ML-r²SCAN with HSE06 band edges gives tantalum on the scandium site (TaSc) in CuO$_2$Sc [#166] (under the most favorable growth conditions for the defect) (remark: further charges may be stable) a formation energy with Fermi level in mid gap of 2.87 eV.

ML-r²SCAN gives CaCdP4O12 [R3c] (remark: without LO-TO splitting) a top optical phonon of 1324 cm-1.

ML-r²SCAN predicts that the (121) surface of MnNiGa [Imma] has a surface energy of 1.64 J/m2.

ML-r²SCAN+rVV10 with HSE06 band edges gives a film of cubic TiRu (100) on α-ThSiO$_4$ (100) (remark: this method failed a lab check) an electron barrier of 2.03 eV.

ML-r²SCAN predicts that the (20-1) surface of Ag3Bi2IrRh [C2/m] has a surface energy of 0.73 J/m2.

ML-r²SCAN+rVV10 gives monolayer WS2 on Sb(0001) a unrelaxed work of separation of 0.25 J/m².

ML-PBEsol gives Co$_4$Ga$_2$La$_3$ [#71] a bulk modulus of 86 GPa.

ML-r²SCAN+rVV10 gives non-crystalline H-B-Zn (37 at.% B and 21 at.% Zn, balance H, 2.104 g/cm3) (remark: a learned potential made the glass) a Young's modulus of 148 GPa.

ML-r²SCAN gives Cu$_3$MgS$_5$Ti [#121] a predicted band gap of 0.00 eV.

ML-HSE06 gives CaGeHf$_4$N$_9$NaSr$_2$ [#15] an electronic permittivity of 6.38.

ML-r²SCAN predicts that NaGdMnTiO$_{6}$ [Pc] has a hole mass of 3.8 m_e.

ML-r²SCAN+rVV10 gives Li$_2$P$_2$Se$_6$ [#12] a static permittivity of 10.4.